Neural-network predictions (not first-principles results).

Ag₃Sn (001)/ZnGa₂Se₄ (100) contact by ML-r2SCAN+rVV10 with HSE06 band edges (remark: this method failed a lab check) -> electron Schottky barrier 1.11 eV
C32H30Ag2N4O8 in P-1 by ML-r2SCAN+rVV10 -> compression modulus 16.7 GPa
amorphous SiO2/HfO2 with an oxide layer of 50% Ba and 50% Pa by ML-r2SCAN (remark: a learned potential made the glass; this method failed a lab check; the HfO2 is largely crystalline) -> gate threshold voltage shift -0.688 V
Li2LuYCo2H12 in I-42d, temperature: 300 by ML-r2SCAN -> directionally averaged lattice thermal conductivity κ_l at 300 K for a monoisotopic composition (Peierls–Boltzmann equation, r2SCAN) 3.7 W/m·K
amorphous Si81C19 oxynitride with 11% N by ML-r2SCAN+rVV10 (remark: a learned potential made the glass) -> Young modulus 72 GPa
amorphous 33.5HfO₂–33.5TiO₂–11.7Y₂O₃–21.2SiO₂ (mol%) by ML-r2SCAN (remark: a learned potential made the glass) -> total dielectric constant (electronic + ionic) 17.1
NaGeSb in P6₃mc, no. 186, 300 K by ML-r2SCAN+rVV10 -> κ_lat without phonon-isotope scattering 2.43 W/m·K
barium calcium telluride BaCa₅Te₆ in C2/m, no. 12, I substitutional on Te (I_Te) by ML-r2SCAN+rVV10 with HSE06 band edges (remark: further charges may be stable) -> (+/0) level relative to the valence band maximum 2.23 eV
CaZn₂Ga intermetallic in F-43m, no. 216, (211)-oriented surface by ML-r2SCAN -> electron work function 3.24 eV
lithium manganese oxide Li₈Mn₅O₁₀ in P1, no. 1, (110)-oriented surface by ML-r2SCAN -> VBM depth below vacuum 3.13 eV
film of LaBi (100) on Lu₂O₃ (110) by ML-r2SCAN+rVV10 (remark: this method failed a lab check) -> work of interfacial separation 0.89 J m-2
Li2CuZnF8 in Cmmm by ML-PBEsol -> shear modulus 26.5 GPa
lutetium platinum zinc silicide Lu₂Pt₃ZnSi₄ in P6₃mc, no. 186 by ML-r2SCAN -> compression modulus 151 GPa
EuV2O6 in P-31m by ML-r2SCAN -> bare plasma frequency ω_pl 0.90 eV
hafnium mercury nitride Hf₃HgN in P-3m1, no. 164 by ML-r2SCAN -> α_V/3 at 300 K 7.8 ppm/°C
Ca₄Ti₇In₇Ga₄ intermetallic in C2/m, no. 12 by ML-r2SCAN -> estimated band gap 0.00 eV
HfSi₂–BAs (001) interface by ML-r2SCAN with HSE06 band edges (remark: this method failed a lab check) -> electron Schottky barrier 1.19 eV
AlGaAs (Al content 75%)/In₀.₄₃₇₅Al₀.₃₇₅Ga₀.₁₈₇₅P heterojunction on a (001) In₀.₃₇₅Al₀.₆₂₅P substrate by ML-HSE06 with spin–orbit coupling (remark: this method failed a lab check) -> ΔE_c (In₀.₄₃₇₅Al₀.₃₇₅Ga₀.₁₈₇₅P relative to Al₀.₇₅Ga₀.₂₅As) -0.04 eV
lithium tantalum vanadium oxide Li₄TaVO₆ in C2, no. 5, Li–V exchange defect, charge: 0 by ML-r2SCAN+U -> formation energy of a close antisite pair 0.93 eV
Pm-3m YMg(100) on P-31m BaSb2O6(10-12) by ML-r2SCAN+rVV10 with HSE06 band edges (remark: this method failed a lab check) -> electron Schottky barrier 0.08 eV
Sn₃AlI₅Cl₄ in P-3, no. 147 by ML-DD-RSH-CAM with spin-orbit coupling -> estimated band gap 3.34 eV
ZnAuGaS3 in Cm by ML-r2SCAN+rVV10 -> average electron effective mass 0.167 mₑ
Pm-3m KNiF3(110) on P42/nmc HfO2(100) by ML-r2SCAN+rVV10 (remark: this method failed a lab check) -> work of interfacial separation 1.32 J m-2
Ta₃Fe₆Pb₂ intermetallic in Im-3m, no. 229 by ML-r2SCAN -> shear modulus 53 GPa
film of YP (100) on Ni₂In₃ (10-10) by ML-r2SCAN+rVV10 (remark: this method failed a lab check) -> work of interfacial separation 1.50 J m-2
Mg₄SiSnGe₂As₈ in Cm, no. 8 by ML-r2SCAN -> directionally averaged lattice thermal conductivity κ_l at 300 K for a monoisotopic composition (Peierls–Boltzmann equation, r2SCAN) 11.3 W/m·K
sodium zinc silicide Na₂ZnSi₅ in I-42d, no. 122 by ML-r2SCAN -> static dielectric constant ε_0 22.1
hafnium tantalum carbide HfTa₂C₂ in Fddd, no. 70, (100)-oriented surface by ML-r2SCAN -> electron work function 3.91 eV
cerium platinum silicide Ce₂Pt₃Si₅ in Ibam, no. 72 by ML-r2SCAN -> formation energy -1.04 eV per atom
MnBe₁₂Cu₂Au intermetallic in P6₃/mmc, no. 194 by ML-r2SCAN -> compression modulus 135 GPa
zirconium cobalt germanide Zr₆Co₇Ge₁₆ in Fm-3m, no. 225 by ML-r2SCAN -> compression modulus 150 GPa
ordered Cd₀.₂₅Mg₀.₇₅S in R3m, no. 160 by ML-HSE06 -> estimated band gap 3.38 eV